At the ML-r²SCAN with HSE06 band edges level, an Al-for-Ge substitution (Al$_\text{Ge}$) in zinc germanium phosphide [I$\bar{4}$2d] (under the most favorable growth conditions for the defect) (remark: further charges may be stable) shows a formation energy with Fermi level at valence band top (charge +1) of 1.46 eV.
At the ML-r²SCAN with HSE06 band edges level, an O-for-F substitution (O$_\text{F}$) in rhodium trifluoride [R$\bar{3}$c] (under the most favorable growth conditions for the defect) (remark: further charges may be stable) shows a formation energy with Fermi level at valence band top (charge +1) of -0.27 eV.
At the ML-r²SCAN with HSE06 band edges level, Mg substituting for Cu (Mg_Cu) in HfCu2TeSeS [Cmc2_1] (at the allowed chemical potentials that minimize its formation energy) (remark: further charges may be stable) shows a formation energy with Fermi level at valence band top (charge +1) of 0.78 eV.
According to ML-r²SCAN+rVV10 with HSE06 band edges, a Sn-for-As substitution (Sn$_\text{As}$) in In$_{7}$AlAs$_{8}$ [F$\bar{4}$3m] (under the most favorable growth conditions for the defect) (remark: further charges may be stable) has a formation energy with Fermi level at valence band top (charge +1) of 1.18 eV.
At the ML-r²SCAN+rVV10 with HSE06 band edges level, a H interstitial defect (H$_\text{i}$) in Y$_{3}$Au$_{3}$Bi$_{4}$ [I$\bar{4}$3d] (under the most favorable growth conditions for the defect) (remark: further charges may be stable) shows a formation energy with Fermi level at valence band top (charge +1) of 1.10 eV.
According to ML-r²SCAN with HSE06 band edges, a F-for-S substitution (F$_\text{S}$) in Na$_{2}$PtS$_{2}$ [Cmc2$_{1}$] (under the most favorable growth conditions for the defect) (remark: further charges may be stable) has a formation energy with Fermi level at valence band top (charge +1) of 1.46 eV.
According to ML-r²SCAN+rVV10 with HSE06 band edges, a Se interstitial (Se$_\text{i}$) in SiSeTe [P2$_{1}$/c] (under the most favorable growth conditions for the defect) (remark: further charges may be stable) has a formation energy with Fermi level at valence band top (charge +1) of 0.81 eV.
According to ML-r²SCAN with HSE06 band edges, a Co-for-Al substitution (Co$_\text{Al}$) in Ca$_{3}$Al$_{2}$P$_{4}$ [C2/c] (under the most favorable growth conditions for the defect) (remark: further charges may be stable) has a formation energy with Fermi level at valence band top (charge +1) of 1.32 eV.
According to ML-r²SCAN+rVV10 with HSE06 band edges, an Au-for-Hg substitution (Au$_\text{Hg}$) in Mg$_{2}$HgSe$_{3}$ [Cc] (under the most favorable growth conditions for the defect) (remark: further charges may be stable) has a formation energy with Fermi level at valence band top (charge +1) of 0.62 eV.
According to ML-r²SCAN with HSE06 band edges, an O interstitial (O$_\text{i}$) in strontium gallate [Cmcm] (under the most favorable growth conditions for the defect) (remark: further charges may be stable) has a formation energy with Fermi level at valence band top (charge +1) of 1.58 eV.
According to ML-r²SCAN+rVV10 with HSE06 band edges, interstitial H in Ga2TeSe2 [I41md] (in the growth that favours it most) (remark: further charges may be stable) has a formation energy with Fermi level at valence band top (charge +1) of 0.55 eV.
According to ML-r²SCAN+rVV10 with HSE06 band edges, a Re-for-Rb substitution (Re$_\text{Rb}$) in RbNaCuP [Pmmn] (under the most favorable growth conditions for the defect) (remark: further charges may be stable) has a formation energy with Fermi level at valence band top (charge +1) of 3.16 eV.
At the ML-r²SCAN+rVV10 with HSE06 band edges level, V on Sn's site in MgIn2SnAs4 [I-42m] (in the growth that favours it most) (remark: further charges may be stable) shows a formation energy with Fermi level at valence band top (charge +1) of 1.62 eV.
At the ML-r²SCAN+rVV10 with HSE06 band edges level, interstitial Al in InAlTe3 [P21/c] (in the growth that favours it most) (remark: further charges may be stable) shows a formation energy with Fermi level at valence band top (charge +1) of 0.94 eV.
According to ML-r²SCAN+rVV10 with HSE06 band edges, Ni on Cd's site in Cd3SeS2 [Fdd2] (in the growth that favours it most) (remark: further charges may be stable) has a formation energy with Fermi level at valence band top (charge +1) of 0.30 eV.
According to ML-r²SCAN+rVV10 with HSE06 band edges, a Mg-for-Al substitution (Mg$_\text{Al}$) in defect chalcopyrite zinc aluminum telluride (under the most favorable growth conditions for the defect) (remark: further charges may be stable) has a formation energy with Fermi level at valence band top (charge +1) of 1.47 eV.